Neural-network predictions for real and hypothetical materials (not calculations).

ML-r2SCAN+rVV10 gives the (212) surface plane of tetragonal CsAg₂Te₃ (P4/mmm, #123) a γ_surf of 0.33 J m⁻². ML-DFT-r2SCAN predicts that the (022̄1) surface plane of rhombohedral Rb₃Y₁₈GaO₄ (R3m, #160) has a γ_surf of 0.61 J m⁻². ML-r2SCAN+rVV10 gives the (102) surface plane of tetragonal CdMgTe₂ (I4̄2d, #122) a γ_surf of 0.42 J m⁻². ML-DFT-r2SCAN predicts that the (10-1) surface of Li8YSc7C8 (P21/c) has a γ_surf of 1.03 J m⁻². ML-DFT-r2SCAN gives the (1-10) surface of Ac16SeO19(SO3)7 (P1) a γ_surf of 0.65 J m⁻². ML-DFT-r2SCAN gives the (112̄6) surface plane of rhombohedral MgW₂CN₂ (R3̄m, #166) a γ_surf of 2.99 J m⁻². ML-DFT-r2SCAN predicts that the (202̄1) surface plane of hexagonal BaW₆N₉ (P6̄2m, #189) has a γ_surf of 1.67 J m⁻². ML-DFT-r2SCAN gives the (10-12) surface of Ti5As4 (P-3m1) a γ_surf of 1.21 J m⁻².